Every entry in this file is a machine-learned estimate of what the listed functional would return, not a calculated or measured result. Some random noise has been added.

Applied to Pt(111) on fluorite-type CaF2(111) with a sheet density of 1.2e15 F atoms per cm² where the two meet (remark: this method failed a lab check: a work of adhesion's change between two substrates), estimated r2SCAN+rVV10 gives the work of separation (relaxed, with the impurity staying on whichever surface gives the lower energy) as about 0.6 J/m2.
At the estimated r2SCAN level, the film-substrate work of separation (including relaxation, with the impurity remaining on the surface where it is more stable) for the Pt(111)/rutile-type SnO2(101) boundary decorated with 10.1 atoms of F per square nanometre (remark: not checked against measurements) is 1.03 J/m².
If estimated r2SCAN+rVV10 is used for the In(101)/NiSi(011) (MnP structure) junction incorporating 0.55 ML of B (remark: this method has passed no lab check, and failed one on pairs that react), the resulting impurity-modified work of separation is 1.23 J/m2.
The estimated r2SCAN value of the segregation energy (energy change on moving the dopant from inside the semiconductor to its most stable interface site) for an interface between WB2 and Si(111) containing one Ru atom in an interstitial position (remark: an idealized interface) is -2.1 eV.
For reference, the estimated HSE06 pairwise binding energy for one B atom in place of a host Si atom and C occupying one Ge site in adjacent positions in the SiGe lattice (remark: all defects neutral) is -0.6 eV.
Note on the interface between Ba(110) and VC(110) (rock salt structure) containing Cr at 11.0 atoms per nm² (remark: not checked against measurements): relaxed separation work with estimated r2SCAN is about 1.67 J/m2.
The estimated r2SCAN work of separation after relaxation for the Cu(001)/Al2O3(11-20) (corundum structure) interface after the addition of an amount of Cl equivalent to 0.18 ML (remark: not checked against measurements) is 0.1 J/m².
Estimated HSE06 defect binding energy (pair and separate parts all uncharged, positive means bound) for bulk 2H-WS2 with substitutional Re on the W site sitting right next to a vacancy left by a missing S atom: 0.4 eV.
For the association energy (energy released on pairing, with all species neutral) of the Te_N substitutional defect adjacent to a vacant N site in wurtzite AlN, estimated HSE06 yields 1.12 eV.
Note that the estimated r2SCAN relaxed interfacial work of separation for Na(110)/C54-type TiSi2(001) with F impurities at 5.1e14 cm⁻² between film and substrate (remark: not checked against measurements) is about 0.94 J/m².
The short answer is that the estimated HSE06 neutral-pair binding energy for the nearest-neighbour configuration of the F interstitial and the N interstitial in SiGe (F-43m) is 1.7 eV.
For TaN-ended TaN(10-11) (tungsten carbide structure) coated with Bi(0001), with 6.9e14 atoms/cm² of O at the boundary (remark: this method has passed no lab check, and failed one on pairs that react), we find the estimated r2SCAN+rVV10 impurity-modified work of separation to be 0.25 J/m².
Estimated HSE06 puts the trap binding energy (last interstitial only, all species neutral, positive if trapped) for an interstitial Ag atom attached to a vacancy decorated with four Al on adjacent substitutional sites in Si at 2.46 eV.
The short answer is that the estimated HSE06 trap binding energy (last interstitial only, all species neutral, positive if trapped) for the Hf_i defect held at the Se2V complex in Ge (Fd-3m) is 2.5 eV.
Note that the estimated HSE06 pair stabilization energy (energy saved by combining two neutral defects into a neutral complex) for the Ni_i defect directly beside N occupying one O site in zircon, ZrSiO4 is 4.9 eV.
